Properties predicted by machine learning for materials that may not exist (not first-principles results):

rhombohedral Y$_4$Rh$_7$As$_6$ (R-3, No. 148), neutral Rh vacancy (V$_\text{Rh}$) / ML-DFT (r2SCAN) / change of the net moment by a vacancy: 0.00 μB
Ag24Si7AsO32 (C2/m), neutral O vacancy / ML-DFT (r2SCAN) / change of the net moment by a vacancy: -0.01 μB
cubic beryllium antimonide (Ia-3, No. 206), neutral Be vacancy (V$_\text{Be}$) / ML-r2SCAN+rVV10 / change of the net moment by a vacancy: 0.00 μB
triclinic LaFeO(AsO$_4$) (P-1, No. 2), neutral O vacancy (V$_\text{O}$) / ML-DFT (r2SCAN) / change of the net moment by a vacancy: 0.00 μB
monoclinic FeCoSb$_4$ (C2/m, No. 12), neutral Co vacancy (V$_\text{Co}$) / ML-DFT (r2SCAN) / change of the net moment by a vacancy: 0.01 μB
tetragonal Ba$_2$MgSnTe$_4$ (I-42m, No. 121), neutral Ba vacancy (V$_\text{Ba}$) / ML-r2SCAN+rVV10 / change of the net moment by a vacancy: 0.00 μB
tetragonal lanthanum niobate (I4$_1$/amd, No. 141), neutral O vacancy (V$_\text{O}$) / ML-r2SCAN+U / change of the net moment by a vacancy: 0.00 μB
YCo3O6 (R3), neutral O vacancy / ML-r2SCAN+rVV10 / change of the net moment by a vacancy: 0.00 μB
Ba24As28S27 (Pm), neutral Ba vacancy / ML-r2SCAN+rVV10 / change of the net moment by a vacancy: 0.00 μB
orthorhombic Tl$_2$Li$_2$SrNiSe$_2$S$_2$ (Pmma, No. 51), neutral S vacancy (V$_\text{S}$) / ML-DFT (r2SCAN) / change of the net moment by a vacancy: 0.01 μB
RuNi2Au (P4/mmm), neutral Au vacancy / ML-DFT (r2SCAN) / change of the net moment by a vacancy: 0.01 μB
tetragonal La$_5$Co$_2$Ag (I4/mcm, No. 140), neutral Co vacancy (V$_\text{Co}$) / ML-DFT (r2SCAN) / change of the net moment by a vacancy: 0.61 μB
monoclinic Ga$_3$Ag$_3$TeSe$_2$S$_3$ (Cc, No. 9), neutral Ag vacancy (V$_\text{Ag}$) / ML-r2SCAN+rVV10 / change of the net moment by a vacancy: 0.00 μB
trigonal FrAl$_5$O$_9$ (P-3, No. 147), neutral O vacancy (V$_\text{O}$) / ML-hybrid DFT (HSE06) / change of the net moment by a vacancy: -0.04 μB
orthorhombic Ta$_2$Se$_2$O$_{11}$ (Pnma, No. 62), neutral O vacancy (V$_\text{O}$) / ML-DFT (r2SCAN) / change of the net moment by a vacancy: 0.00 μB
hexagonal cobalt monocarbide (P6$_3$/mmc, No. 194), neutral C vacancy (V$_\text{C}$) / ML-DFT (r2SCAN) / change of the net moment by a vacancy: 0.01 μB
orthorhombic Ti$_2$SnO$_6$ (Ibam, No. 72), neutral O vacancy (V$_\text{O}$) / ML-hybrid DFT (HSE06) / change of the net moment by a vacancy: 0.00 μB
orthorhombic AgScSiO$_4$ (Pnma, No. 62), neutral O vacancy (V$_\text{O}$) / ML-DFT (r2SCAN) / change of the net moment by a vacancy: 0.00 μB
cubic Laves phase YNi$_2$, neutral Ni vacancy (V$_\text{Ni}$) / ML-DFT (r2SCAN) / change of the net moment by a vacancy: 0.00 μB
CaFe2Si2 (I4/mmm), neutral Fe vacancy / ML-DFT (r2SCAN) / change of the net moment by a vacancy: 2.23 μB
rhombohedral SnSi (R-3m, No. 166), neutral Sn vacancy (V$_\text{Sn}$) / ML-DFT (r2SCAN) / change of the net moment by a vacancy: 0.00 μB
rhombohedral LiTi$_4$Se$_8$ (R-3m, No. 166), neutral Se vacancy (V$_\text{Se}$) / ML-r2SCAN+rVV10 / change of the net moment by a vacancy: 0.33 μB
Ba2SrZr2Cu2Ti3O15 (Pma2), neutral O vacancy / ML-r2SCAN+U / change of the net moment by a vacancy: 0.06 μB
tetragonal Ge$_3$O$_4$(AsO$_4$) (P-4, No. 81), neutral O vacancy (V$_\text{O}$) / ML-DFT (r2SCAN) / change of the net moment by a vacancy: -0.01 μB